These calculated values have been blurred a little, so none is exact

Calculations on C migration by the vacancy mechanism in HfO2 in Pca21 (polar orthorhombic, on O's site, paired with a vacancy of O, charge 0) with approximate r2SCAN yield an activation energy for migration (along [0 0 1]) of 1.11 eV.
Calculations on interstitial As in charge state +3 in In2O3 in Ia-3 (bixbyite) with approximate r2SCAN yield an activation energy for migration (in all three dimensions) of 1.57 eV.
Calculations on the interstitial Sn atom [0] in bulk hexagonal BN (unpaired electrons: 2) with approximate r2SCAN yield an energy barrier for diffusion (excluding formation) (within the (0 0 1) plane) of 0.01 eV.
With approximate r2SCAN, we obtain for He(i) [0] in HfSiO4 in I41/amd (zircon-type) an energy barrier for diffusion (excluding formation) (along [0 0 1]) of 0.62 eV.
Calculations on Ca in interstitial configuration with charge +2 in InGaZnO4 in P2/m (ordered crystalline) with approximate r2SCAN yield a migration enthalpy (along [0 1 0]) of 1.15 eV.
Calculations on In_i, q = +1 in ZnS (zinc-blende) with approximate HSE06 yield an energy barrier for diffusion (excluding formation) (in all three dimensions) of 0.44 eV.
With approximate r2SCAN, we obtain for B_C + V_C complex with charge -1 in C (diamond-cubic, unpaired electrons: 2) a hopping barrier for long-range diffusion (in all three dimensions) of 4.46 eV.
With approximate r2SCAN, we obtain for the +3 state of N on interstitial sites in ZrO2 in P42/nmc (tetragonal) (remark: The lowest form's or the saddle's largest moves, in the smaller cell and then in HSE06, add up to over 0.8 Å, so HSE06's value is less sure) a migration barrier (in all three dimensions) of 0.88 eV.
With approximate r2SCAN, we obtain for interstitial P atoms in charge state -1 in AlN in P63mc (wurtzite) a rate-limiting migration barrier (in all three dimensions) of 0.97 eV.
With approximate r2SCAN, we obtain for He atom at an interstitial site, q = 0 in GaAs in F-43m (zinc-blende) a migration barrier (in all three dimensions) of 0.53 eV.
Calculations on Br_i carrying total charge +1 in silicon with approximate HSE06 (remark: The program warned of excitonic_instability at the lowest form or on the highest hop, so an electronic state may not be the lowest; At the highest saddle the closed shell isn't the lowest electronic state; If the spin changes on the way, to 2 unpaired electrons, the barrier in r2SCAN in the smaller cell could be as low as 1.60 eV) yield a long-range migration barrier (in all three dimensions) of 2.41 eV.
Calculations on interstitial F in TiC (rock-salt) with approximate r2SCAN yield an energy barrier for diffusion (excluding formation) (in all three dimensions) of 4.62 eV.
Calculations on vacancy-mediated Cu diffusion in Ru in P63/mmc (hcp, on Ru's site, paired with a vacancy of Ru) with approximate r2SCAN yield a long-range migration barrier (in all three dimensions) of 2.21 eV.
Calculations on vacancy-mediated Ca_Mg (V_Mg partner) in charge state -2 in rock-salt MgO with approximate r2SCAN yield an activation energy for migration (in all three dimensions) of 2.58 eV.
With approximate r2SCAN, we obtain for Mn migration by the interstitial mechanism in Ga2O3 in C2/m (β-phase, charge +2, unpaired electrons: 5) a long-range migration barrier (along [0 1 0]) of 0.41 eV.
Calculations on Sb on interstitial sites with charge -1 in AlAs (zinc-blende) with approximate r2SCAN (remark: In r2SCAN a form with the displaced host atom further from the guest, or the host further rearranged, lies up to 0.6 eV below the lowest compact form) yield a migration energy (in all three dimensions) of 0.76 eV.
Calculations on the Ga_Zn-V_Zn pair in the -1 charge state in ZnO (wurtzite) with approximate HSE06 yield a migration enthalpy (within the (0 0 1) plane) of 2.01 eV.
With approximate r2SCAN, we obtain for Ge_int in the +4 charge state in SnO2 (rutile) a migration enthalpy (along [0 0 1]) of 0.38 eV.
Calculations on Si_Ti–V_Ti pair with charge -4 in TiO2 in I41/amd (anatase) with approximate HSE06 yield a diffusion barrier (along [1 0 0]) of 2.38 eV.
With approximate r2SCAN, we obtain for mobile interstitial Ru in the +2 charge state in Al2O3 (corundum) (remark: At the highest saddle the closed shell isn't the lowest electronic state) a rate-limiting migration barrier (along [0 0 1]) of 4.21 eV.
With approximate r2SCAN, we obtain for vacancy-mediated Fe diffusion in La2O3 in P-3m1 (hexagonal, on La's site, paired with a vacancy of La, charge -3, unpaired electrons: 5) an activation energy for migration (within the (0 0 1) plane) of 1.29 eV.
With approximate r2SCAN, we obtain for Zr migration by the vacancy mechanism in Ti in P63/mmc (hcp, on Ti's site, paired with a vacancy of Ti) a migration enthalpy (in all three dimensions) of 0.48 eV.
With approximate HSE06, we obtain for diffusing P interstitials carrying total charge +1 in CdTe in F-43m (zinc-blende) (remark: At the highest saddle the closed shell isn't the lowest electronic state) a rate-limiting migration barrier (in all three dimensions) of 0.93 eV.
Calculations on interstitial S with charge -2 in ZrSiO4 in I41/amd (zircon-type) with approximate HSE06 (remark: In r2SCAN a form with the displaced host atom further from the guest, or the host further rearranged, lies up to 0.7 eV below the lowest compact form) yield a migration barrier (along [0 0 1]) of 0.44 eV.
Calculations on interstitial indium diffusion in SiGe in F-43m (ordered zinc-blende, charge +1) with approximate r2SCAN (remark: In r2SCAN the search met a form with two or more host atoms on other elements' sites, 1.3 eV under the path's top) yield a migration enthalpy (in all three dimensions) of 2.11 eV.
Calculations on the interstitial Sb atom [+5] in HfZrO4 in Pc (ordered ferroelectric) with approximate r2SCAN (remark: The r2SCAN search in the smaller supercell gave a path whose top lies 0.3 eV above this path's highest saddle in that same cell; In r2SCAN the search met a form with two or more host atoms on other elements' sites, 2.4 eV under the path's top) yield a migration barrier (within the (0 1 0) plane) of 2.57 eV.
With approximate r2SCAN, we obtain for Cu interstitial [+1] in litharge-type SnO an activation energy for migration (within the (0 0 1) plane) of 0.71 eV.
With approximate r2SCAN, we obtain for migration of interstitial B in CoSi2 in Fm-3m (fluorite-type) (remark: The final single points moved r2SCAN's barrier by -0.30 eV, so it depends on the k-points, or on which electronic state a run finds; In r2SCAN a form with the displaced host atom further from the guest, or the host further rearranged, lies up to 0.7 eV below the lowest compact form) a migration energy (in all three dimensions) of 1.56 eV.
With approximate r2SCAN, we obtain for La migration by the interstitial mechanism in ZnTe in F-43m (zinc-blende, charge +3) (remark: The r2SCAN search in the smaller supercell gave a path whose top lies 0.3 eV above this path's highest saddle in that same cell) a migration barrier (in all three dimensions) of 1.01 eV.
With approximate HSE06, we obtain for interstitially diffusing He with charge 0 in Sc2O3 (bixbyite) a migration energy (in all three dimensions) of 1.06 eV.
Calculations on interstitial vanadium diffusion in bulk 2H-tungsten(IV) sulfide (2+ charge state, unpaired electrons: 3) with approximate DFT-HSE06 (remark: r2SCAN's barrier changed by -0.15 eV from the smaller supercell to the larger, so it may not be converged in the cell's size) yield a migration energy for two-dimensional diffusion in the (0 0 1) plane of 1.43 eV.
With approximate r2SCAN, we obtain for Sc on the Be site paired with a Be vacancy in the -1 charge state in BeO (wurtzite) a migration barrier (within the (0 0 1) plane) of 1.97 eV.